Estimates from a network trained on simulations

formula & symmetry & case & theory & remark & result \\
\hline
ScRh3 on AlN(000-1) & - & - & ML-r2SCAN with HSE06 band edges & this method failed a lab check & n-type SBH 1.58 eV \\
K3LuF6 (potassium lutetium fluoride) & P2_1/c & - & ML-r²SCAN & - & valence-band hole effective mass 28.9 m0 \\
hafnium monosilicide & F-43m & - & ML-HSEsol & without LO-TO splitting & maximum zone-center phonon frequency (no LO-TO splitting) 310 cm⁻¹ \\
Mg3MoN4 (magnesium molybdenum nitride) & Pmn2_1 & Fe_Mg defect & ML-r2SCAN with HSE06 band edges & further charges may be stable & (+1/0) thermodynamic transition level above the valence band edge 2.41 eV \\
amorphous (B₂O₃)₀.₈₈₇(ZrO₂)₀.₁₁₃ & - & - & ML-r2SCAN with HSE06's shift & a learned potential made the glass; this method failed a lab check & estimated band gap energy by the Tauc method 6.54 eV \\
Ba2ZnN2 & I4/mmm & N vacancy & ML-HSE06 & further charges may be stable & (+1/0) thermodynamic transition level above the valence band edge 1.31 eV \\
MoPd7RhSe2O8 & Cm & - & ML-r²SCAN & - & incompressibility 141 GPa \\
Li8H15FN6O4S & P-1 & - & ML-HSE06 & - & estimated energy band gap 4.92 eV \\
YCo4Sn3F26 (yttrium cobalt tin fluoride) & C2/c & (1 1 1) surface & ML-r²SCAN & - & VBM depth below vacuum 8.21 eV \\
RbSrSb3Te2O13 & P2_1 & temperature: 300 & ML-r2SCAN+rVV10 & - & κL (avg., isotopically pure, 300 K, r2SCAN-BTE) 2.52 W/m·K \\
LiCa3RuO6 (lithium calcium ruthenium oxide) & R-3c & - & ML-r2SCAN and HSE06 & - & static relative permittivity 16.8 \\
Hf2Co12Au3 intermetallic & I4mm & - & ML-r²SCAN & - & plasma frequency 3.60 eV \\
Ag2Cu2O3 & I41/amd & - & ML-r²SCAN & without LO-TO splitting & maximum zone-center phonon frequency (no LO-TO splitting) 625 cm⁻¹ \\
VSiIrRh & P2/m & - & ML-r²SCAN & - & plasma frequency 3.60 eV \\
BaCuZnP2 & C2/m & - & ML-r²SCAN & - & plasma frequency 2.68 eV \\
BaMg2P2(0001) with a NbSe2(0001) overlayer & - & - & ML-r2SCAN+rVV10 with HSE06 band edges & this method failed a lab check & n-type SBH 1.40 eV \\